Approximate values from a learned model for materials that may not exist (not calculations)

* rhombohedral Ti$_{3}$Sb$_{6}$OsRu$_{4}$ in R3m: ML-r2SCAN rigidity modulus 61 GPa
* AlP(001)/Zr$_{2}$Cu interface: ML-r2SCAN with HSE06 band edges (remark: this method failed a lab check) n-type barrier height 0.41 eV
* monoclinic ordered MgTe$_{0.5}$Se$_{0.5}$(010) in Cm, from the bulk band edges: ML-HSE06 ionization potential 6.32 eV
* CdZnTe$_{2}$(001)/WIr interface: ML-r2SCAN interface energy E$_{int}$ 1.53 J/m2
* Pt2SnS6 in C2/m, F on S's site: ML-HSE06 (remark: further charges may be stable) (+/0) thermodynamic transition level above the valence band edge 1.06 eV
* trigonal Sr$_{2}$RhC$_{2}$ in P$\bar{3}$m1: ML-r2SCAN bare plasma frequency ω$_{pl}$ 3.35 eV
* cubic YCu$_{4}$SnPd$_{8}$ in F$\bar{4}$3m, neutral vacancy on the Y sublattice ($\mathrm{V_{Y}}$), yttrium-rich environment: ML-r2SCAN E$_{f}$ 3.98 eV
* amorphous Ag5Si29Ca66: ML-r2SCAN (remark: a learned potential made the glass) DC dielectric constant 14.9
* CuCaO3 in R-3: ML-r2SCAN+rVV10 rigidity modulus 45.0 GPa
* orthorhombic Al$_{3}$MoPd$_{2}$ in Cmmm: ML-r2SCAN rigidity modulus 78 GPa
* orthorhombic V$_{3}$CrB$_{4}$ in Pmm2: ML-r2SCAN bare plasma frequency ω$_{pl}$ 3.58 eV
* Ta(110) in contact with CoSi$_{2}$(111): ML-r2SCAN+rVV10 (remark: this method failed a lab check) work of separation W$_{sep}$ 4.54 J/m2
* orthorhombic Ti$_{6}$IrZn$_{5}$ in Immm: ML-r2SCAN estimated band gap E$_{g}$ 0.00 eV
* cubic YCdF$_{6}$ in Fm$\bar{3}$m: ML-r2SCAN bare plasma frequency ω$_{pl}$ 1.28 eV
* As2Se3 in C2/m, Cr on As's site, in the growth that favours it most: ML-r2SCAN+rVV10 with HSE06 band edges (remark: further charges may be stable) ΔH$_{f}$ (E$_{F}$ = E$_{VBM}$ + E$_{g}$/2) 0.11 eV
* tetragonal Na$_{4}$Pt$_{2}$O(101) in I4/mmm: ML-RPBE E$_{ads}$(O) from RPBE 0.63 eV
* a-W$_{0.78}$Mg$_{0.22}$O$_{0.676}$N$_{1.256}$: ML-r2SCAN+rVV10 (remark: a learned potential made the glass) Young's modulus (Y) 119 GPa
* orthorhombic Pd$_{3}$Sn$_{2}$As in Cmc2$_{1}$: ML-r2SCAN estimated band gap E$_{g}$ 0.00 eV
* orthorhombic CsCr$_{2}$CoO$_{6}$ in Cmcm: ML-r2SCAN+U rigidity modulus 25.1 GPa
* a-Ge$_{29}$Si$_{7}$Sb$_{18}$Se$_{33}$S$_{13}$: ML-HSE06 (remark: a learned potential made the glass) estimated electronic gap not counting tail states 1.74 eV
* amorphous ZrO$_{2}$ with a crystalline Cu$_{3}$WC$_{4}$ overlayer, with 4.5 O/nm² at the interface: ML-r2SCAN (remark: a learned potential made the glass) work of separation W$_{sep}$ without relaxation 2.99 J/m2
* amorphous Al$_{2}$O$_{3}$ with an OsTi overlayer: ML-r2SCAN (remark: a learned potential made the glass; this method failed a lab check) EWF 3.86 eV
* FrBi2Cl7 in Cmmm: ML-r2SCAN+rVV10 electron band mass 0.34 m0
* BaLaAuTeSe2 in Cmcm, Y on La's site: ML-r2SCAN+rVV10 with HSE06 band edges (remark: further charges may be stable) (+/0) thermodynamic transition level above the valence band edge 0.01 eV
* monoclinic ScSeF$_{7}$ in P2$_{1}$/c: ML-r2SCAN+U+rVV10 E$_{form}$ -2.90 eV atom⁻¹
* tetragonal Ta$_{2}$Ga$_{2}$Ru(110) in I4/mmm: an ML model of the study of adsorption in HSE06+D4 (starting from r2SCAN's structures) hydrogen adsorption energy E$_{ads}$ at the HSE06-D4 level -0.85 eV
* tetragonal Sr$_{2}$YCu$_{3}$O$_{6}$ in P4/mmm: ML-r2SCAN rigidity modulus 55 GPa
* monoclinic Ta$_{22}$Al$_{12}$N$_{5}$ in Cm: ML-r2SCAN rigidity modulus 119 GPa
* triclinic SrCo$_{2}$(NbO$_{4}$)$_{2}$(010) in P$\bar{1}$, from the bulk band edges: ML-r2SCAN+U ionization potential 6.07 eV
* orthorhombic Zr$_{2}$As$_{6}$PdS$_{21}$ in Fddd: ML-HSE06 high-frequency dielectric constant ε$_{∞}$ 5.61
* In$_{0.125}$Ga$_{0.875}$As$_{0.8125}$P$_{0.1875}$–GaAs$_{1-x}$Sb$_{x}$ (x = 0.4375) heterointerface on In$_{0.25}$Ga$_{0.75}$As(001): ML-HSE06 + SOC (remark: this method failed a lab check) conduction-band edge of GaAs$_{0.5625}$Sb$_{0.4375}$ above that of In$_{0.125}$Ga$_{0.875}$As$_{0.8125}$P$_{0.1875}$ 0.20 eV
* orthorhombic Ru$_{3}$Ge$_{2}$ in Pnma: ML-r2SCAN bulk modulus 230 GPa